Machine-learning estimates, not calculations

Task: estimate the ML-HSE result for a vanadium substitutional on carbon complexed with a carbon vacancy in 4H-SiC.
Answer: pair binding energy (vanadium_C[+] + V_C[2+] ⇌ (vanadium_C-V_C)[3+], positive = bound) 0.14 eV

Task: estimate the estimated HSE result for a rhenium substitutional on hafnium complexed with a silicon substitutional on zirconium (Re_Hf–Si_Zr) in ordered Hf0.5Zr0.5O2 (Pc) (an ordered alloy) (remark: shallow levels aren't counted).
Answer: double acceptor level (2-/-) above Ev 4.79 eV

Q: What does ML-estimated HSE give for La on In's site next to interstitial vanadium (V, which isn't a vacancy) in bixbyite In2O3 (Ia-3)?
A: The pair binding energy (La_In[0] + vanadium_i[+] ⇌ (La_In-vanadium_i)[+], positive = bound) is 0.21 eV.

Q: What does ML-estimated HSE give for Pd migration by the interstitial mechanism in SiO2 (P3221) (α-quartz, charge +2)?
A: The migration barrier is 0.52 eV.